{"formula": "Ti3Mo gate electrode on silica", "xc": "ML-r2SCAN", "remark": "a learned potential made the glass; this method failed a lab check", "effective gate work function φm,eff [eV]": 3.8}
{"formula": "Cd4In8Te5Se6S", "sg": "P63mc", "case": "at T = 300 K", "xc": "ML-r2SCAN+rVV10", "isotopically pure lattice thermal conductivity [W/m-K]": 2.8}
{"formula": "Ca3Sc2Si3O12", "sg": "Ia-3d", "case": "neutral Si vacancy, Si-rich", "xc": "ML-r2SCAN", "formation energy [eV]": 13.8}
{"formula": "Ba3ZnGe2", "sg": "P21/c", "xc": "ML-r2SCAN", "electron band mass [m_e]": 1.0}
{"formula": "NaCa3CoO6", "sg": "C2", "xc": "ML-HSE06", "estimated VBM–CBM gap [eV]": 1.9}
{"formula": "face-centered cubic Pt", "case": "Mg at infinite dilution", "xc": "ML-r2SCAN", "solution energy E_sol (elemental solute reference) [eV]": -2.6}
{"formula": "CdTiN2", "sg": "Pna21", "xc": "ML-HSE06 with spin-orbit coupling where it matters, over all directions", "electron band mass [m_e]": 0.8}
{"formula": "NaNb3O8", "sg": "Ibam", "xc": "ML-HSE06", "optical dielectric constant": 5.2}
{"formula": "Pt9GaAl2 (001)", "sg": "P4/mmm", "xc": "ML-r2SCAN", "r2SCAN-calculated sulfur adsorption energy ΔE_S [eV]": -1.9}
{"formula": "SiBCN glass (atomic ratio Si:B:C:N = 11:33:39:17, 2.542 g/cc)", "xc": "ML-r2SCAN+rVV10", "remark": "a learned potential made the glass", "elastic modulus [GPa]": 264}
{"formula": "Cd2Si3Se6S2", "sg": "I23", "xc": "ML-r2SCAN", "estimated VBM–CBM gap [eV]": 2.6}
{"formula": "CaTiTc7Sn14O45", "sg": "C2/c", "xc": "ML-HSE06", "estimated VBM–CBM gap [eV]": 2.4}
{"formula": "As–Se glass (17 at.% As and 83 at.% Se)", "xc": "an ML model of a learned potential", "ρ_mass [g/cm^3]": 4.1}
{"formula": "Ca3Mn3IrO12", "sg": "C2/m", "case": "at 300 K", "xc": "ML-r2SCAN+U", "isotopically pure lattice thermal conductivity [W/m-K]": 10}
{"formula": "MoTeS", "sg": "R3m", "xc": "ML-r2SCAN+rVV10", "remark": "without LO-TO splitting", "highest Γ-point phonon frequency [cm-1]": 416}
{"formula": "Hf", "sg": "P6/mmm", "case": "dilute Ge solute", "xc": "ML-r2SCAN", "solution energy E_sol (elemental solute reference) [eV]": -0.6}
{"formula": "Y2AgZn4Ge3", "sg": "P-4m2", "xc": "ML-r2SCAN", "enthalpy of formation [eV atom⁻¹]": -0.4}
{"formula": "Zn2SiTe4 (100)", "sg": "I-4", "xc": "ML-r2SCAN", "IP [eV]": 5.2}
{"formula": "amorphous Ga9Ge5Te86", "xc": "ML-HSE06", "remark": "a learned potential made the glass", "estimated E_gap (excl. tail states) [eV]": 1.2}
{"formula": "CdZnTe2(110) with a TiRu overlayer", "xc": "ML-r2SCAN", "γ_int [J/m^2]": 1.2}
{"formula": "In0.25Ga0.75N/Al0.0625Ga0.9375N heterojunction on GaN(10−10)", "xc": "ML-HSE06 + spin-orbit coupling", "remark": "this method failed a lab check", "conduction-band offset (second layer minus the first layer) [eV]": 0.7}
{"formula": "MgCo3Sb2W2O12", "sg": "Cm", "xc": "ML-r2SCAN+U and HSE06", "static dielectric constant ε0": 17}
{"formula": "CO2-I", "case": "hydrogen in an interstitial position", "xc": "an ML model of the study of a defect (r2SCAN+rVV10, against HSE06's band edges)", "remark": "further charges may be stable", "formation energy of the defect with the Fermi level at mid-gap, under growth conditions that favour it [eV]": 2.5}
{"formula": "bilayer Ge5P2Te4", "xc": "ML-r2SCAN+rVV10", "remark": "this method failed a lab check", "work of adhesion (Wad) [J/m^2]": 0.34}